At the ML-r²SCAN on a learned potential's paths level, iridium hopping between interstitial positions in CrIr3 (space group R3m) (path: the easiest) shows a diffusion barrier of 0.9 eV.
At the ML-r²SCAN on a learned potential's paths level, nitrogen hopping between interstitial positions in Sc4CN (space group P2/m) (path: the easiest) shows a diffusion barrier of 1.8 eV.
At the ML-r²SCAN on a learned potential's paths level, silicon hopping between interstitial positions in LiCsSi2O5 (space group P21) (ion charge: 2, path: the easiest) shows a diffusion barrier of 1.2 eV.
At the ML-r²SCAN on a learned potential's paths level, strontium vacancy migration in Nb2Sr2TeO10 (space group Pbca) (ion charge: 2, path: the easiest) shows a diffusion barrier of 1.7 eV.
At the ML-HSE06 on a learned potential's paths level, fluorine vacancy migration in Cs2Bi2Se3O9F2 (space group Cm) (ion charge: -1, path: the easiest) shows a diffusion barrier of 0.5 eV.
At the ML-r²SCAN on a learned potential's paths level, scandium hopping between interstitial positions in Sc (space group Im-3m) (path: the easiest) shows a diffusion barrier of 0.2 eV.
According to ML-r²SCAN+rVV10 on a learned potential's paths, lithium hopping between interstitial positions in AgLiSe (space group P4/mmm) (ion charge: 2, path: the easiest) has a diffusion barrier of 0.2 eV.
At the ML-r²SCAN on a learned potential's paths level, nickel hopping between interstitial positions in VNi2Sb (space group P63/mmc) (path: the easiest) shows a diffusion barrier of 0.8 eV.
At the ML-HSE06 on a learned potential's paths level, Ba migration by the vacancy mechanism in Ba3Nd(SiN2)2F5 (space group Cm) (charge: 2, path: the easiest) shows a diffusion barrier of 1.1 eV.
At the ML-r²SCAN on a learned potential's paths level, praseodymium vacancy migration in C-type Pr2O3 (ion charge: 3, path: the easiest) shows a diffusion barrier of 2.4 eV.
At the ML-r²SCAN+rVV10 on a learned potential's paths level, boron vacancy migration in B2O3 (space group R-3m) (ion charge: 3, path: the easiest) shows a diffusion barrier of 1.6 eV.
According to ML-r²SCAN on a learned potential's paths, S migration by the vacancy mechanism in Os7Se4S4 (space group Cm) (path: the easiest) has a diffusion barrier of 2.9 eV.